Machine-learning estimates, not calculations

surrogate DFT-HSE06 gives the manganese-nitrogen pair (Mn_i–N_i) in tetragonal germanium(IV) oxide (remark: shallow levels aren't counted) a charge-state transition level (2+/+) referenced to the VBM of 2.08 eV. ML-estimated DFT-HSE06 gives the barium-calcium pair (BaHf–CaHf) in hafnium zirconate (Pc) (ordered alloy structure) (remark: shallow levels aren't counted) a charge-state transition level (0/2-) referenced to the VBM of 1.4 eV. ML-DFT-HSE06 predicts that a vacancy of Hf next to interstitial O in monoclinic HfO2 (P21/c) (remark: shallow levels aren't counted) has a charge-state transition level (2-/4-) referenced to the VBM of 2.47 eV. ML-estimated DFT-HSE06 predicts that the sulfur-strontium pair (SO–SrGa) in β-gallium sesquioxide (remark: shallow levels aren't counted) has a charge-state transition level (+/-) referenced to the VBM of 2.16 eV. ML-DFT-HSE06 gives the chlorine-sodium pair (Cl_i–Na_i) in diamond cubic elemental silicon (Fd-3m) (remark: shallow levels aren't counted) a charge-state transition level (2+/+) referenced to the VBM of 0.7 eV. ML-estimated DFT-HSE06 predicts that Bi on Si's site next to Se on Si's site in zinc-blende SiGe (F-43m) (an ordered alloy) (remark: shallow levels aren't counted) has a charge-state transition level (+/0) referenced to the VBM of 1.01 eV. ML-estimated DFT-HSE06 gives the phosphorus-tellurium pair (PGe–TeGe) in diamond-cubic germanium (remark: shallow levels aren't counted) a charge-state transition level (2+/+) referenced to the VBM of 0.15 eV. ML-estimated DFT-HSE06 predicts that As on Zn's site next to Sr on Zn's site in wurtzite ZnO (P63mc) (remark: shallow levels aren't counted) has a charge-state transition level (3+/2+) referenced to the VBM of 1.19 eV. ML-predicted DFT-HSE06 gives the gallium-silicon pair (Ga_N–Si_i) in beta-trisilicon tetranitride (remark: shallow levels aren't counted) a charge-state transition level (3+/2+) referenced to the VBM of 0.4 eV. ML-estimated DFT-HSE06 gives the gallium-silicon pair (GaC–SiC) in 4H-carborundum (remark: shallow levels aren't counted) a charge-state transition level (+/0) referenced to the VBM of 1.16 eV. estimated DFT-HSE06 predicts that the iron-niobium pair (FeLa–NbLa) in hexagonal lanthanum sesquioxide (remark: shallow levels aren't counted) has a charge-state transition level (2-/3-) referenced to the VBM of 4.71 eV. surrogate DFT-HSE06 predicts that the potassium-oxygen pair (K_Al–O_i) in alpha-aluminum(III) oxide (R-3c) (remark: shallow levels aren't counted) has a charge-state transition level (+/0) referenced to the VBM of 1.06 eV. ML-DFT-HSE06 gives the boron-antimony pair (BC–SbC) in carbon (Fd-3m) (remark: shallow levels aren't counted) a charge-state transition level (+/0) referenced to the VBM of 0.67 eV. estimated DFT-HSE06 gives P on Se's site next to Zn on W's site in 2H-WSe2 (P63/mmc) (remark: shallow levels aren't counted) a charge-state transition level (0/-) referenced to the VBM of 0.29 eV. ML-predicted DFT-HSE06 predicts that the aluminum-carbon pair (AlTi–CO) in antiferrodistortive strontium titanium trioxide (remark: shallow levels aren't counted) has a charge-state transition level (-/2-) referenced to the VBM of 2.86 eV. ML-DFT-HSE06 gives the fluorine-gallium pair (FN–GaB) in boron nitride (F-43m) (remark: shallow levels aren't counted) a charge-state transition level (2+/+) referenced to the VBM of 2.77 eV. estimated DFT-HSE06 predicts that the zirconium-nickel pair (Zr_In–Ni_i) in bixbyite diindium trioxide (remark: shallow levels aren't counted) has a charge-state transition level (2+/+) referenced to the VBM of 1.97 eV. ML-predicted DFT-HSE06 gives the lithium-vacancy pair (LiGa–VGa) in wurtzite gallium mononitride (P63mc) (remark: shallow levels aren't counted) a charge-state transition level (0/-) referenced to the VBM of 1.27 eV. surrogate DFT-HSE06 predicts that the carbon-sulfur pair (CTe–STe) in zinc-blende cadmium(II) telluride (remark: shallow levels aren't counted) has a charge-state transition level (2+/0) referenced to the VBM of 0.02 eV. estimated DFT-HSE06 predicts that the carbon-lithium pair (C_O–Li_i) in monoclinic zirconium(IV) oxide (remark: shallow levels aren't counted) has a charge-state transition level (7+/5+) referenced to the VBM of 2.31 eV. ML-DFT-HSE06 gives the fluorine-sodium pair (FO–NaSi) in alpha-quartz silicon(IV) oxide (remark: shallow levels aren't counted) a charge-state transition level (-/2-) referenced to the VBM of 3.61 eV. ML-estimated DFT-HSE06 gives the iodine-indium pair (IP–InGa) in 3C-gallium monophosphide (remark: shallow levels aren't counted) a charge-state transition level (2+/0) referenced to the VBM of 1.85 eV. estimated DFT-HSE06 gives the fluorine-nitrogen pair (FO–NO) in cubic scandium sesquioxide (remark: shallow levels aren't counted) a charge-state transition level (3+/2+) referenced to the VBM of 1.59 eV. ML-estimated DFT-HSE06 gives the niobium-phosphorus pair (NbMg–PO) in magnesium monoxide (Fm-3m) (remark: shallow levels aren't counted) a charge-state transition level (6+/4+) referenced to the VBM of 0.31 eV.